Machine-learning estimates, not calculations

Task: estimate the ML-estimated HSE result for a Fe substitutional on Si next to a F substitutional on O in HfSiO4 (space group I41/amd).
Answer: binding energy of the complex (F_O^+1 + Fe_Si^0 -> (F_O–Fe_Si)^+1, > 0 is attractive) 0.54 eV

Q: What does ML-estimated HSE give for interstitial Cr next to an Y substitutional on Al in alpha-Al2O3 (space group R-3c)?
A: The binding energy of the complex (neutral pair from neutral constituents, > 0 is attractive) is 0.44 eV.

Task: estimate the ML-estimated HSE result for a Mo substitutional on Ga next to a Be substitutional on Ga in β-Ga2O3 (space group C2/m).
Answer: binding energy of the complex (Be_Ga^-1 + Mo_Ga^+2 -> (Be_Ga–Mo_Ga)^+1, > 0 is attractive) 0.97 eV

Q: What does ML-predicted HSE give for Ga on Zn's site next to Sn on Zn's site in wurtzite ZnO (space group P63mc)?
A: The binding energy of the complex (Ga_Zn^+1 + Sn_Zn^+1 -> (Ga_Zn–Sn_Zn)^+2, > 0 is attractive) is -0.49 eV.

Task: estimate the surrogate HSE result for interstitial H next to a Na substitutional on Hf in HfO2 (space group Pca21).
Answer: binding energy of the complex (Na_Hf^0 + H_i^+1 -> (Na_Hf–H_i)^+1, > 0 is attractive) 0.58 eV

Task: estimate the surrogate HSE result for a Ga vacancy next to a Sc substitutional on Ga in zinc-blende GaAs (space group F-43m).
Answer: binding energy of the complex (Sc_Ga^0 + V_Ga^-1 -> (Sc_Ga–V_Ga)^-1, > 0 is attractive) 0.18 eV

Q: What does ML-predicted HSE give for Ag on Si's site next to Se on Si's site in diamond cubic Si (space group Fd-3m)?
A: The binding energy of the complex (Ag_Si^0 + Se_Si^+1 -> (Ag_Si–Se_Si)^+1, > 0 is attractive) is 1.76 eV.

Q: What does ML-predicted HSE give for a Zn substitutional on Zr next to an In substitutional on Zr in m-ZrO2?
A: The binding energy of the complex (In_Zr^0 + Zn_Zr^+1 -> (In_Zr–Zn_Zr)^+1, > 0 is attractive) is 0.86 eV.

Task: estimate the surrogate HSE result for a Te substitutional on P next to an Al substitutional on In in cubic InP (space group F-43m).
Answer: binding energy of the complex (neutral pair from neutral constituents, > 0 is attractive) 0.03 eV

Q: What does ML-estimated HSE give for an O substitutional on C next to a Lu substitutional on C in 4H-SiC?
A: The binding energy of the complex (Lu_C^-1 + O_C^+1 -> (Lu_C–O_C)^0, > 0 is attractive) is 1.79 eV.

Task: estimate the ML-predicted HSE result for a Si vacancy next to a N substitutional on O in quartz (SiO2) (space group P3221).
Answer: binding energy of the complex (N_O^-1 + V_Si^0 -> (N_O–V_Si)^-1, > 0 is attractive) 3.27 eV

Q: What does ML-estimated HSE give for a Zr substitutional on Al next to a Ga substitutional on N in wurtzite AlN (space group P63mc)?
A: The binding energy of the complex (Ga_N^-1 + Zr_Al^+1 -> (Ga_N–Zr_Al)^0, > 0 is attractive) is 1.41 eV.

Task: estimate the estimated HSE result for interstitial Ni next to a substitutional Mn dopant in diamond-cubic Ge (space group Fd-3m).
Answer: binding energy of the complex (Mn_Ge^-1 + Ni_i^0 -> (Mn_Ge–Ni_i)^-1, > 0 is attractive) 0.42 eV

Task: estimate the ML-predicted HSE result for a Ga substitutional on Hf next to a B substitutional on Zr in HfZrO4 (space group Pc) (ordered alloy).
Answer: binding energy of the complex (neutral pair from neutral constituents, > 0 is attractive) 1.09 eV

Task: estimate the ML-predicted HSE result for a F substitutional on N next to a Cl substitutional on N in wurtzite GaN.
Answer: binding energy of the complex (Cl_N^0 + F_N^0 -> (Cl_N–F_N)^0, > 0 is attractive) 0.82 eV

Q: What does surrogate HSE give for interstitial K next to a P-on-Ga antisite defect in cubic GaP?
A: The binding energy of the complex (Fermi level in the middle of the gap, > 0 is attractive) is 0.29 eV.

Task: estimate the estimated HSE result for a Sr substitutional on In next to a Hf substitutional on In in bixbyite In2O3.
Answer: binding energy of the complex (Fermi level at the conduction band minimum, > 0 is attractive) 0.53 eV